ML-DD-RSH-CAM gives a hydrogen vacancy in tetragonal Ca9La5Al6H51 (#88) (remark: further charges may be stable) a transition level above valence band (+1/0) of 3.30 eV. ML-r2SCAN+rVV10 with HSE06 band edges predicts that Sb on Sn's site in Ag2SnTeSe2 (Cmc21) (remark: further charges may be stable) has a transition level above valence band (+1/0) of 0.27 eV. ML-r2SCAN with HSE06 band edges predicts that Se vacancy in KSiSe3 (P-1) (remark: further charges may be stable) has a transition level above valence band (+1/0) of 0.40 eV. ML-r2SCAN+rVV10 with HSE06 band edges gives antisite tellurium on the scandium sublattice in rhombohedral Sc2TeS2 (#160) (remark: further charges may be stable) a transition level above valence band (+1/0) of 0.59 eV. ML-r2SCAN with HSE06 band edges predicts that chlorine on the oxygen site in wolframite-type zinc tungstate (remark: further charges may be stable) has a transition level above valence band (+1/0) of 3.63 eV. ML-r2SCAN with HSE06 band edges gives antisite nitrogen on the indium sublattice in monoclinic ordered In0.25Al0.75N (#8) (remark: further charges may be stable) a transition level above valence band (+1/0) of 1.77 eV. ML-DFT-HSE06 predicts that a hydrogen interstitial in monoclinic cobalt diarsenide (remark: further charges may be stable) has a transition level above valence band (+1/0) of 0.37 eV. ML-DFT-HSE06 gives a hydrogen interstitial in hexagonal ordered W0.5Mo0.5SeS (#187) (remark: further charges may be stable) a transition level above valence band (+1/0) of 1.14 eV. ML-r2SCAN+rVV10 with HSE06 band edges predicts that chlorine on the oxygen site in rhombohedral Bi6WO12 (#148) (remark: further charges may be stable) has a transition level above valence band (+1/0) of 2.87 eV. ML-DFT-HSE06 predicts that manganese on the copper site in tetragonal ordered CuGa0.5Al0.5Te2 (#82) (remark: further charges may be stable) has a transition level above valence band (+1/0) of 1.44 eV. ML-r2SCAN with HSE06 band edges predicts that chlorine on the tellurium site in orthorhombic lanthanum(III) telluride (La2Te3) (#70) (remark: further charges may be stable) has a transition level above valence band (+1/0) of 1.46 eV. ML-r2SCAN with HSE06 band edges gives antimony on the tin site in orthorhombic zinc orthostannate (Zn2SnO4) (#74) (remark: further charges may be stable) a transition level above valence band (+1/0) of 2.81 eV. ML-DFT-HSE06 predicts that O on Cl's site in TbOCl (P4/nmm) (remark: further charges may be stable; 4f levels left out) has a transition level above valence band (+1/0) of 1.91 eV. ML-DD-RSH-CAM predicts that barium on the lutetium site in monoclinic Lu2Ti4O11 (#15) (remark: further charges may be stable) has a transition level above valence band (+1/0) of 1.39 eV. ML-r2SCAN with HSE06 band edges gives manganese on the nickel site in orthorhombic Ta2Ni3S8 (#55) (remark: further charges may be stable) a transition level above valence band (+1/0) of 0.58 eV. ML-DFT-HSE06 predicts that bromine on the sulfur site in monoclinic Ba3La2GeS4 (#8) (remark: further charges may be stable) has a transition level above valence band (+1/0) of 0.67 eV. ML-r2SCAN with HSE06 band edges predicts that a nitrogen vacancy in tetragonal BaHfN2 (#129) (remark: further charges may be stable) has a transition level above valence band (+1/0) of 2.28 eV. ML-r2SCAN with HSE06 band edges predicts that antisite gallium on the zinc sublattice in orthorhombic zinc gallate (ZnGa2O4) (#74) (remark: further charges may be stable) has a transition level above valence band (+1/0) of 3.32 eV. ML-DFT-HSE06 predicts that tin on the indium site in hexagonal indium nitride (InN) (#186) (remark: further charges may be stable) has a transition level above valence band (+1/0) of 0.62 eV. ML-r2SCAN+rVV10 with HSE06 band edges gives molybdenum on the copper site in monoclinic Cu2CdGeTeSe3 (#8) (remark: further charges may be stable) a transition level above valence band (+1/0) of 0.64 eV. ML-DFT-HSE06 predicts that selenium on the bromine site in CsNiCl3-type cesium cadmium bromide (remark: further charges may be stable) has a transition level above valence band (+1/0) of 1.45 eV. ML-r2SCAN+rVV10 with HSE06 band edges predicts that sulfur on the arsenic site in orthorhombic Cs4LaVAsSe7 (#69) (remark: further charges may be stable) has a transition level above valence band (+1/0) of 0.48 eV. ML-r2SCAN with HSE06 band edges predicts that a gold interstitial in orthorhombic magnesium dititanate (MgTi2O5) (#63) (remark: further charges may be stable) has a transition level above valence band (+1/0) of 3.61 eV. ML-DFT-HSE06 predicts that promethium on the copper site in monoclinic Zn3Cu7P6O25 (#4) (remark: further charges may be stable; 4f levels left out) has a transition level above valence band (+1/0) of 2.42 eV. ML-DFT-HSE06 predicts that a hydrogen interstitial in triclinic Li4WO5 (#2) (remark: further charges may be stable) has a transition level above valence band (+1/0) of 4.00 eV. ML-r2SCAN with HSE06 band edges gives a fluorine vacancy in trigonal LaMgPtF9 (#143) (remark: further charges may be stable) a transition level above valence band (+1/0) of 1.72 eV. ML-DFT-HSE06 predicts that fluorine on the oxygen site in monoclinic ordered Bi2Zr0.875Ti0.125O5 (#8) (remark: further charges may be stable) has a transition level above valence band (+1/0) of 3.15 eV. ML-r2SCAN with HSE06 band edges predicts that niobium on the hafnium site in tetragonal hafnium silicate (HfSiO4) (#141) (remark: further charges may be stable) has a transition level above valence band (+1/0) of 3.72 eV. ML-r2SCAN+rVV10 with HSE06 band edges predicts that iodine on the tellurium site in trigonal ScSiTe3 (#162) (remark: further charges may be stable) has a transition level above valence band (+1/0) of 1.15 eV. ML-r2SCAN with HSE06 band edges gives fluorine on the oxygen site in orthorhombic germanium dioxide (GeO2) (#60) (remark: further charges may be stable) a transition level above valence band (+1/0) of 3.96 eV. ML-r2SCAN with HSE06 band edges predicts that sulfur on the oxygen site in triclinic Sc5Nb3As2O20 (#2) (remark: further charges may be stable) has a transition level above valence band (+1/0) of 2.11 eV. ML-r2SCAN with HSE06 band edges gives nitrogen on the oxygen site in monoclinic BaHf(PO4)2 (#12) (remark: further charges may be stable) a transition level above valence band (+1/0) of 1.35 eV.